All results below come from a machine-learned surrogate that estimates what the named method would give; none is a calculation or measurement. Some random noise has been added.

In this work, the work of separation after relaxation for orthorhombic perovskite-type lanthanum scandate (100) coated with strontium(001), with 2.00 ML of F at the boundary (remark: not checked against measurements) at the ML-estimated r2SCAN meta-GGA level is 1.1 J/m2.
We consider a film of platinum(111) on hafnium oxide (101) (tetragonal zirconia type) with H at an areal density of 11.1 nm^-2 at the interface (remark: this method failed a lab check: a work of adhesion's change between two substrates), for which the ML-estimated r2SCAN+rVV10 relaxed film-substrate work of separation is 0.2 J/m2.
The ML-estimated r2SCAN meta-GGA prediction for the relaxed work of separation of the potassium(110)/B-terminated CuAl2-type ditantalum boride (001) interface after the addition of Ti at a dose of 1.0e15 cm^-2 (remark: not checked against measurements) is 0.7 J/m2.
In this work, the work of separation (relaxed separated slabs minus the joined interface, per unit area, with the impurity on its preferred side) for Al3Sc(111) deposited over C at an areal density of 4.5 nm^-2 on B-terminated aluminium diboride-type hafnium diboride (0001) (remark: not checked against measurements) at the ML-estimated r2SCAN meta-GGA level is 2.95 J/m2.
For a film of titanium nitride (001) on C-terminated ζ-Fe2N-type ditungsten carbide (110) with C at 0.28 monolayer coverage at the interface (remark: this method has passed no lab check, and failed one on pairs that react), the work of adhesion (energy per area to part the interface into relaxed surfaces, leaving the impurity where the energy is lower) expected from ML-estimated r2SCAN+rVV10 is 1.91 J/m2.
The value we adopt for the ML-estimated r2SCAN meta-GGA relaxed separation energy per unit area of the rhodium(111)/FeSi-type cobalt monosilicide (001) stack with 1/2 ML of O between the layers (remark: not checked against measurements) is about 1.6 J/m2.
